All results below come from a machine-learned surrogate that estimates what the named method would give; none is a calculation or measurement. Some random noise has been added.

The ML-predicted HSE06 data give the binding energy (drop in energy from two distant neutral defects to one neutral pair) for HfO2 (Pca21) with an interstitial F atom sitting right next to the Co interstitial as about 4.42 eV.
If you need the binding energy (separated minus paired, all defects neutral) for Si occupying one O site and the H_O substitutional defect side by side in bixbyite Sc2O3, ML-predicted HSE06 gives -0.2 eV.
For a pair of adjacent defects in monolayer MoS2 comprising a single Al adatom and an adsorbed F atom (remark: all defects neutral), ML-predicted HSE06 gives the pair binding energy as 4.37 eV.
With the ML-predicted HSE06 functional, the defect-pair binding energy for the nearest-neighbour pair of F substituting for O and an extra Au atom between lattice sites in Si2N2O (remark: all defects neutral) works out to 3.0 eV.
Method: ML-predicted HSE06; property: binding energy; structure: the Ta_i defect in the first coordination shell of Ag occupying one Sc site in bixbyite Sc2O3 (remark: all defects neutral); value: 7.22 eV.
Applied to a defect pair in In0.5Ga0.5As, with In and Ga in alternate (001) planes (the real alloy is mostly random) with interstitial Au next to Sr at a site normally held by In, ML-predicted HSE06 gives the neutral binding energy (referenced to the two isolated neutral defects, positive if pairing is favoured) as 1.48 eV.
As for As at a site normally held by O with Pt at an interstitial site as its nearest neighbour in TiO2 (I41/amd), the pair binding energy (energy of the isolated neutral defects minus that of the neutral pair) with ML-predicted HSE06 comes out at about 3.2 eV.
In the ML-predicted HSE06 description of a complex of Ge occupying one Sn site and one Sc atom in an interstitial position at nearest-neighbour separation in SnO2 (P42/mnm), the pair stabilization energy (energy saved by combining two neutral defects into a neutral complex) is 1.5 eV.
With the ML-predicted HSE06 functional, the pair dissociation energy (energy needed to split the neutral pair into isolated neutral defects) for the first-neighbour pair formed by interstitial Nb and the In-on-Si substitution in 4H-SiC works out to 2.64 eV.
Based on ML-predicted HSE06, the binding energy (drop in energy from two distant neutral defects to one neutral pair) for the N interstitial in the first coordination shell of Y substituting for Ga in InGaZnO4 (P2/m) is estimated at 0.20 eV.
With ML-predicted HSE06, the pairing energy (isolated neutral defects minus neutral pair, positive if bound) for one S atom in place of a host Se atom adjacent to the Li_i defect in ZnSe (F-43m) is about 0.7 eV.
Next is P occupying one O site as a nearest neighbour of the Hf_Sn substitutional defect in rutile SnO2, where ML-predicted HSE06 puts the neutral complex binding energy at -0.37 eV.
Going by ML-predicted HSE06, the binding energy (cost of moving the two defects far apart, all species neutral) for the N_i defect and the Pd-on-Zr substitution side by side in ZrO2 (P21/c) should be 2.38 eV.
